According to ML-r2SCAN with HSE06's shift, non-crystalline Ge–Te–Se (13 at.% Ge, 67 at.% Te and 20 at.% Se) (remark: a learned potential made the glass; this method failed a lab check) has a predicted optical band gap (Tauc) of 0.70 eV.

At the ML-r2SCAN with HSE06's shift level, amorphous Ti75Al25 oxynitride with 35% N (remark: a learned potential made the glass; this method failed a lab check) shows a predicted optical band gap (Tauc) of 3.20 eV.

At the ML-r2SCAN with HSE06's shift level, non-crystalline Si-Ca-O-N (cation ratio Si:Ca = 75:25, N/(N+O) = 0.2) (remark: a learned potential made the glass; this method failed a lab check) shows a predicted optical band gap (Tauc) of 5.73 eV.

According to ML-r2SCAN with HSE06's shift, non-crystalline Mo–Ge–Te (39 at.% Mo, 20 at.% Ge and 41 at.% Te) (remark: a learned potential made the glass; this method failed a lab check) has a predicted optical band gap (Tauc) of 1.50 eV.

According to ML-r2SCAN with HSE06's shift, non-crystalline Hf-Zn-O-N (cation ratio Hf:Zn = 79:21, N/(N+O) = 0.22) (remark: a learned potential made the glass; this method failed a lab check) has a predicted optical band gap (Tauc) of 3.78 eV.

According to ML-r2SCAN with HSE06's shift, non-crystalline niobium zirconium oxide (Zr/(Nb+Zr) = 0.21) (remark: a learned potential made the glass; this method failed a lab check) has a predicted optical band gap (Tauc) of 4.21 eV.

At the ML-r2SCAN with HSE06's shift level, amorphous As80La20 oxide (remark: a learned potential made the glass; this method failed a lab check) shows a predicted optical band gap (Tauc) of 4.74 eV.

According to ML-r2SCAN with HSE06's shift, amorphous Al58Hf27Zr15 oxynitride with 8% N (remark: a learned potential made the glass; this method failed a lab check) has a predicted optical band gap (Tauc) of 4.73 eV.